Estimates for ideal, clean interfaces

- K(110) on ZrO2(210) (polar orthorhombic hafnia structure): ML-estimated r2SCAN+rVV10 (remark: this method failed a lab check: a work of adhesion's change between two substrates) ideal work of separation (W_sep) 0.8 J/m^2
- Y(0001) on LiGaO2(010) (β-NaFeO2 structure): ML-estimated r2SCAN+rVV10 (remark: this method failed a lab check: a work of adhesion's change between two substrates) ideal work of separation (W_sep) 2.7 J/m^2
- cubic LaMg(110) on a L12 CuAu3(111) substrate: ML-estimated r2SCAN+rVV10 separation work 2.8 J/m^2
- cubic SrZrO3(100) on an orthorhombic AgCuS(010) substrate: ML-estimated r2SCAN+rVV10 separation work 0.7 J/m^2
- B20 PdGa(100) on a hexagonal TaB2(10-12) substrate: ML-estimated r2SCAN+rVV10 separation work 2.9 J/m^2
- cubic V3Ge(111) on a hexagonal AuSn(0001) substrate: ML-estimated r2SCAN+rVV10 separation work 3.2 J/m^2
- Pm-3m LuMg(110) on I4/mcm Nb5Si3(100): ML-estimated r2SCAN+rVV10 separation work 2.9 J/m^2
- tetragonal CoGa3(001) on a cubic MnO(100) substrate: ML-estimated r2SCAN+rVV10 (remark: this method failed a lab check: work of separation) separation work 1.5 J/m^2
- R-3m LiPb(11-20) on C2/c SnNb2O6(001): ML-estimated r2SCAN+rVV10 (remark: this method failed a lab check: work of separation) separation work 1 J/m^2
- Pnma AlO2H(100) on Fm-3m NaCl(100): ML-estimated r2SCAN+rVV10 separation work 0.3 J/m^2
- cubic YPt3(100) on an orthorhombic ScAlO3(001) substrate: ML-estimated r2SCAN+rVV10 (remark: this method failed a lab check: work of separation) separation work 1.6 J/m^2
- LaGaO3(120) covered by Na(110): ML-estimated r2SCAN+rVV10 (remark: this method failed a lab check: a work of adhesion's change between two substrates) ideal work of separation (W_sep) 0.9 J/m^2
- hexagonal NiSb(10-10) on a trigonal ZrTe2(0001) substrate: ML-estimated r2SCAN+rVV10 separation work 0.4 J/m^2
- tetragonal AgAlSe2(101) on a cubic CdS(110) substrate: ML-estimated r2SCAN+rVV10 separation work 0.5 J/m^2
- cubic LaRu2(110) on a cubic Co2MnGa(110) substrate: ML-estimated r2SCAN+rVV10 separation work 3.9 J/m^2
- Fm-3m HfB12(110) on F-43m InP(110): ML-estimated r2SCAN+rVV10 (remark: this method failed a lab check: work of separation) separation work 2.2 J/m^2
- R-3m KLuS2(10-14) on R-3 BiI3(01-12): ML-estimated r2SCAN+rVV10 separation work 0.5 J/m^2
- fcc Au(111) on a D0a TaNi3(010) substrate: ML-estimated r2SCAN+rVV10 separation work 3.5 J/m^2
- cubic RhSi(110) on a hexagonal Sc5Ge3(10-10) substrate: ML-estimated r2SCAN+rVV10 separation work 3.3 J/m^2
- Cmcm Sr2Ta2O7(010) on Fd-3m CoAl2O4(100): ML-estimated r2SCAN+rVV10 separation work 1.3 J/m^2
- Pm-3m YPd3(100) on Pmmn TaNi3(001): ML-estimated r2SCAN+rVV10 separation work 3.5 J/m^2
- trigonal Ti2O(10-10) on a tetragonal RbAgO(101) substrate: ML-estimated r2SCAN+rVV10 (remark: this method failed a lab check: work of separation) separation work 2.6 J/m^2
- B2 ErMg(111) on a cubic Li3Sb(111) substrate: ML-estimated r2SCAN+rVV10 (remark: this method failed a lab check: work of separation) separation work 1.3 J/m^2
- tetragonal Nb5Te4(110) on a rhombohedral Bi2Te2Se(0001) substrate: ML-estimated r2SCAN+rVV10 (remark: this method failed a lab check: work of separation) separation work 0.3 J/m^2